Estimated by a model fitted to DFT

rhombohedral SrCN2(01-12) on a cubic La2Zr2O7(110) substrate was studied in ML-predicted r²SCAN+rVV10, where its work of separation W_sep equals 0.88 J m-2.
Within ML-predicted r²SCAN+rVV10, hexagonal Zn(0001) on an orthorhombic NbB(001) substrate is found to have a work of separation W_sep of 3.19 J m-2.
cubic LuPd(110) on an orthorhombic Sb2S3(100) substrate was studied in ML-predicted r²SCAN+rVV10 (remark: this method failed a lab check: work of separation), where its work of separation W_sep equals 1.87 J m-2.
Within ML-predicted r²SCAN+rVV10, monoclinic HfTe3(001) on a cubic ZnFe2O4(100) substrate (remark: this method failed a lab check: work of separation) is found to have a work of separation W_sep of 0.41 J m-2.
Within ML-predicted r²SCAN+rVV10, cubic HfN(100) on a hexagonal Li3As(0001) substrate (remark: this method failed a lab check: work of separation) is found to have a work of separation W_sep of 0.92 J m-2.
cubic CdTe(110) on a hexagonal BaAgSb(10-10) substrate was studied in ML-predicted r²SCAN+rVV10, where its work of separation W_sep equals 0.72 J m-2.
cubic Ir(111) on an orthorhombic La4O4Se3(110) substrate was studied in ML-predicted r²SCAN+rVV10 (remark: this method failed a lab check: work of separation), where its work of separation W_sep equals 1.79 J m-2.
Within ML-predicted r²SCAN+rVV10, tetragonal NbRu(110) on a tetragonal TiSb2(112) substrate is found to have a work of separation W_sep of 3.11 J m-2.
Within ML-predicted r²SCAN+rVV10, V(110)/TaN-ended tungsten carbide-type TaN(10−11) (remark: this method has passed no lab check, and failed one on pairs that react) is found to have a work of separation W_sep of 4.95 J m-2.
Within ML-predicted r²SCAN+rVV10, cubic HoTl(110) on a cubic SrTiO3(110) substrate (remark: this method failed a lab check: work of separation) is found to have a work of separation W_sep of 2.22 J m-2.
Within ML-predicted r²SCAN+rVV10, hexagonal Zr2InN(10-10) on a cubic V3Sn(100) substrate is found to have a work of separation W_sep of 2.37 J m-2.
Within ML-predicted r²SCAN+rVV10, orthorhombic TiB(101) on a hexagonal MgTe(10-10) substrate (remark: this method failed a lab check: work of separation) is found to have a work of separation W_sep of 1.75 J m-2.
tetragonal Nb3Si(100) on a tetragonal In(110) substrate was studied in ML-predicted r²SCAN+rVV10, where its work of separation W_sep equals 2.56 J m-2.
Within ML-predicted r²SCAN+rVV10, rhombohedral RbHoSe2(0001) on a trigonal Ac2O3(0001) substrate is found to have a work of separation W_sep of 0.16 J m-2.
Within ML-predicted r²SCAN+rVV10, Pt3Sn(111)/WSi-ended W5Si3(110) (remark: this method has passed no lab check, and failed one on pairs that react) is found to have a work of separation W_sep of 3.97 J m-2.
tetragonal CuAl2(110) on a hexagonal CdSe(0001)B substrate was studied in ML-predicted r²SCAN+rVV10 (remark: this method failed a lab check: work of separation), where its work of separation W_sep equals 1.07 J m-2.